# Output of a DFT surrogate

When cubic Hf$_6$AlSi$_5$C$_2$ in No. 225 is calculated with ML-r²SCAN, the intrinsic resistivity at 300 K is 78 uOhm cm.
We ran ML-r²SCAN on orthorhombic Hf-Ga compound Hf$_3$Ga in No. 63 and found that its intrinsic resistivity at 300 K is 66 uOhm cm.
We ran ML-GGA-PBEsol on Zn13Cs in Fm-3c and found that its intrinsic resistivity at 300 K is 19.7 uOhm cm.
When cubic Co$_2$MnSi (cobalt manganese silicide) in No. 225 is calculated with ML-GGA-PBEsol, the intrinsic resistivity at 300 K is 10.6 uOhm cm.
We ran ML-r²SCAN on hexagonal VMoN$_2$ (vanadium molybdenum nitride) in No. 187 and found that its intrinsic resistivity at 300 K is 15.9 uOhm cm.
When orthorhombic Ba-Sc-Cu-Pd compound Ba$_3$ScCu$_2$Pd$_3$ in No. 74 is calculated with ML-r²SCAN, the intrinsic resistivity at 300 K is 40.1 uOhm cm.
We ran ML-r²SCAN on SrY7 in Fm-3m and found that its intrinsic resistivity at 300 K is 95 uOhm cm.
We ran ML-r²SCAN on tetragonal La-Mg-Ir compound LaMg$_4$Ir$_2$ in No. 136 and found that its intrinsic resistivity at 300 K is 26.7 uOhm cm.
We ran ML-r²SCAN on orthorhombic Sc$_6$ZnO$_4$ (scandium zinc oxide) in No. 63 and found that its intrinsic resistivity at 300 K is 80 uOhm cm.
When tetragonal Y-Ag-Ga compound YAg$_6$Ga$_2$ in No. 123 is calculated with ML-GGA-PBEsol, the intrinsic resistivity at 300 K is 13.0 uOhm cm.
When orthorhombic Mg-Be-In-Pt compound MgBeInPt$_3$ in No. 62 is calculated with ML-r²SCAN, the intrinsic resistivity at 300 K is 9.8 uOhm cm.
We ran ML-r²SCAN on monoclinic Cr$_6$C$_5$ (chromium carbide) in No. 12 and found that its intrinsic resistivity at 300 K is 81 uOhm cm.
We ran ML-r²SCAN on La9PdN5 in P-1 and found that its intrinsic resistivity at 300 K is 161 uOhm cm.
We ran ML-r²SCAN on Hf5VN5 in C2/m and found that its intrinsic resistivity at 300 K is 51 uOhm cm.
When Sc2SbPt2 in Pnma is calculated with ML-r²SCAN, the intrinsic resistivity at 300 K is 54 uOhm cm.
When tetragonal Zr-Nb compound ZrNb in No. 129 is calculated with ML-PBEsol with spin–orbit coupling, the intrinsic resistivity at 300 K is 46.1 uOhm cm.